These calculated values have been blurred a little, so none is exact.

The value we adopt for the approximate r2SCAN meta-GGA binding energy (positive if they attract) (Cl_S(+1) + H_i(-1) → Cl_S–H_i(0)) of H at an interstitial site adjacent to a Cl-on-S substitution in zinc-blende ZnS is about 0.88 eV.
Within the approximate HSE06 hybrid DFT approximation, the binding energy (positive if they attract) (Ca_La(+1) + Sr_La(0) → Ca_La–Sr_La(+1)) for Ca on La's site next to Sr on La's site in rhombohedral LaAlO3 (R-3c) takes the value about 0.04 eV.
In the approximate HSE06 hybrid DFT description of an O vacancy adjacent to an Y-on-Hf substitution in monoclinic hafnium oxide, the binding energy (positive if they attract) (Y_Hf(-1) + v_O(0) → Y_Hf–v_O(-1)) is about 0.2 eV.
Result for Cl at an interstitial site adjacent to a substitutional Se impurity in c-silicon, approximate r2SCAN meta-GGA level, binding energy (positive if they attract) (Se_Si(0) + Cl_i(+1) → Se_Si–Cl_i(+1)): about 0.8 eV.
The approximate HSE06 hybrid DFT prediction for the binding energy (positive if they attract) (Li_Ga(-1) + Li_Ga(0) → Li_Ga–Li_Ga(-1)) of a Li-on-Ga substitution adjacent to a Li-on-Ga substitution in monoclinic gallium oxide is about 1.62 eV.
With the approximate r2SCAN meta-GGA functional, the binding energy (positive if they attract) (Al_Ge(-1) + As_Ge(+1) → Al_Ge–As_Ge(0)) for an As-on-Ge substitution adjacent to an Al-on-Ge substitution in argutite (germanium dioxide) works out to -0.1 eV.
If you need the binding energy (positive if they attract) (N_O(0) + N_O(+1) → N_O–N_O(+1)) for a N-on-O antisite adjacent to a N-on-O antisite in sinoite (disilicon dinitride oxide), approximate PBE0 gives 2.13 eV.
With the approximate PBE0 functional, the binding energy (positive if they attract) (La_Hf(0) + Lu_Hf(0) → La_Hf–Lu_Hf(0)) for a Lu-on-Hf substitution adjacent to a La-on-Hf substitution in baddeleyite-type hafnium oxide (remark: the host may rearrange around La_Hf–Lu_Hf(0)) works out to about 1.08 eV.
The approximate HSE06 hybrid DFT prediction for the binding energy (positive if they attract) (Sc_Si(-1) + F_i(+1) → Sc_Si–F_i(0)) of F at an interstitial site adjacent to a Sc-on-Si substitution in 4H-silicon carbide is 1.88 eV.
Based on approximate HSE06 hybrid DFT, the binding energy (positive if they attract) (Fermi level at the valence band's top) for H at an interstitial site adjacent to a Ga-on-Zn substitution in wurtzite zinc oxide (P6_3mc) is estimated at about -0.29 eV.
For reference, the approximate HSE06 hybrid DFT binding energy (positive if they attract) (Lu_Hf(0) + Lu_Hf(0) → Lu_Hf–Lu_Hf(0)) for Lu on Hf's site next to Lu on Hf's site in monoclinic HfO2 (P21/c) (remark: the host may rearrange around Lu_Hf–Lu_Hf(0)) is about 1.29 eV.
Note on a N-on-O substitution adjacent to a F-on-O substitution in α-quartz silica (remark: F_O–N_O(+1) has rearranged away from the named sites): binding energy (positive if they attract) (F_O(+1) + N_O(0) → F_O–N_O(+1)) with approximate HSE06 hybrid DFT is about 0.75 eV.
Q: What is the approximate HSE06 hybrid DFT binding energy (positive if they attract) (Fermi level at the valence band's top) for an As-on-Te substitution adjacent to an Ag-on-Cd substitution in zinc-blende cadmium telluride (F-43m) (remark: the host may rearrange around As_Te(+1))? A: about 1.13 eV.
For the binding energy (positive if they attract) (C_N(0) + O_N(+1) → C_N–O_N(+1)) for an O-on-N substitution adjacent to a C-on-N substitution in beta-silicon nitride (P6_3/m), the approximate PBE0 value is about 0.39 eV.
As for a P-on-Si substitution adjacent to a Ge-on-Si substitution in low quartz (silica), the binding energy (positive if they attract) (Ge_Si(0) + P_Si(+1) → Ge_Si–P_Si(+1)) with approximate PBE0 comes out at 0.18 eV.
Question: For Ge on Zr's site next to La on Zr's site in monoclinic ZrO2 (P21/c) (remark: the host may rearrange around Ge_Zr–La_Zr(+1)), what is the binding energy (positive if they attract) (Ge_Zr(+1) + La_Zr(0) → Ge_Zr–La_Zr(+1)) in approximate PBE0? Answer: about 0.66 eV.
For an O vacancy adjacent to a Si-on-Zr substitution in baddeleyite (zirconia), the binding energy (positive if they attract) (Si_Zr(-1) + v_O(0) → Si_Zr–v_O(-1)) expected from approximate r2SCAN meta-GGA is about 1.3 eV.
